{"formula": "rhombohedral Pd20Te7 (01-12)/cubic Si (110) interface", "xc": "ML-r²SCAN+rVV10", "interface dipole [eV]": -0.2}
{"formula": "zircon-type YVO4 (100)/tetragonal AlInP2 (112) [zincblende (110)] interface, fit 2", "xc": "ML-r²SCAN+rVV10", "interface dipole [eV]": -0.7}
{"formula": "cubic NbRuSb (110)/rhombohedral RbLaO2 (10-14) interface, fit 2", "xc": "ML-r²SCAN+rVV10", "interface dipole [eV]": 3.2}
{"formula": "tetragonal Zn3P2 (100)/fluorite CaF2 (110) interface, fit 3", "xc": "ML-r²SCAN+rVV10", "interface dipole [eV]": 2.3}
{"formula": "trigonal PtS2 (0001)/chalcopyrite CuInTe2 (001) interface", "xc": "ML-r²SCAN+rVV10", "interface dipole [eV]": 0.3}
{"formula": "fcc Pd (111)/rhombohedral Al4C3 (0001) interface", "xc": "ML-r²SCAN+rVV10", "interface dipole [eV]": 1.7}
{"formula": "hexagonal LaSeF (10-10)/marcasite-type OsSb2 (101) interface", "xc": "ML-r²SCAN+rVV10", "interface dipole [eV]": -0.7}
{"formula": "tetragonal AlGaAs2 (100) [zincblende (110)]/tetragonal InGaAs2 (100) [zincblende (110)] interface", "xc": "ML-r²SCAN+rVV10", "interface dipole [eV]": 0.1}
{"formula": "hexagonal WS2 (0001)/hexagonal GaN (10-10) interface", "xc": "ML-r²SCAN+rVV10", "interface dipole [eV]": -0.3}
{"formula": "tetragonal MgF2 (100)/trigonal La2O3 (0001) interface", "xc": "ML-r²SCAN+rVV10", "interface dipole [eV]": 1.4}
{"formula": "rhombohedral NaNO3 (11-20)/tetragonal SrO2 (001) interface", "xc": "ML-r²SCAN+rVV10", "interface dipole [eV]": 0.0}
{"formula": "tetragonal Sr4P2O (001)/orthorhombic antiperovskite Ba3GeO (010) interface", "xc": "ML-r²SCAN+rVV10", "interface dipole [eV]": 0.6}